Learned estimates of DFT results for known or invented materials (not simulated directly).

[ML-DFT-r2SCAN] (ZnO)0.601(Ga2O3)0.231(In2O3)0.168 glass (remark: a learned potential made the glass): static relative permittivity εr = 13.3